Estimates, from a fitted model

Columns: ML-estimated band gap [eV]; ML-estimated thermal conductivity [W/(m K)]; ML-estimated bulk modulus K [GPa]; ML-estimated formation enthalpy [eV/atom]
Yb<sub>0.1</sub>La<sub>1.9</sub>V<sub>2</sub>IO<sub>9</sub> is 3.4, 2.1, 84, -2.86
Tl<sub>2</sub>Cd(SeO<sub>3</sub>)<sub>2</sub> is 3.9, 0.9, 38.3, -1.01
RbIn<sub>2</sub>AgSe<sub>4</sub> is 1.5, 0.65, 24.8, -0.75
Sm<sub>4</sub>Zr<sub>3</sub>Ag<sub>3</sub>Sb<sub>3</sub>S<sub>18</sub> is 1.4, 0.69, 60, -1.35
Ag3SnRhSe5 is 0.71, 0.44, 50, -0.30
Na<sub>2</sub>BaSiS<sub>4</sub> is 4.2, 1.3, 35.1, -1.60
Gd<sub>1.4</sub>Lu<sub>0.6</sub>SO<sub>2</sub> is 4.5, 5.1, 118, -3.61
EuS<sub>2</sub> is 1.6, 2.5, 68, -1.84
K<sub>0.8</sub>Li<sub>0.2</sub>CrF<sub>3</sub> is 3.7, 2.0, 57, -2.92
KCaP (P63/mmc) is 1.8, 2.8, 32.6, -0.94
C<sub>0.8</sub>N<sub>0.2</sub> is 3.2, 63, 56, 0.20
Ag<sub>2</sub>Cl<sub>8</sub>Ti<sub>3</sub> (R3m) is 1.7, 0.72, 27.6, -1.54
Tb<sub>1.4</sub>Sm<sub>0.6</sub>S<sub>3</sub> (Pnma) is 2.3, 1.4, 81, -2.35
Al0.1In0.9As is 0.62, 7.8, 61, -0.32
Fe<sub>2</sub>O<sub>10</sub>STe<sub>2</sub> is 2.5, 2.4, 54, -1.45
Rb1.6Cs0.4In3AgSe6 is 1.7, 0.51, 24.2, -0.85
GaBi0.05As0.95 is 1.1, 14, 73, -0.38
AgZnAs is 0.43, 1.6, 75, -0.13
MgGeO2 is 3.4, 5.8, 74, -2.19
Cu<sub>2.05</sub>Mn<sub>0.98</sub>Sn<sub>0.9603</sub>Ge<sub>0.0297</sub>Se<sub>4</sub> is 1.2, 2.2, 57, -0.45
Mg<sub>1.8</sub>Sr<sub>0.2</sub>RuO<sub>4</sub> is 1.0, 4.6, 144, -2.25
Ce<sub>0.2</sub>La<sub>0.8</sub>Zn<sub>3</sub>P<sub>3</sub> is 0.42, 2.4, 73, -0.75
Cd<sub>3</sub>S<sub>2</sub>I<sub>2</sub> (Imma) is 2.5, 0.77, 30.5, -0.71
Ba<sub>7</sub>Ru<sub>3</sub>N<sub>2</sub>O<sub>18</sub> is 1.4, 1.4, 76, -2.16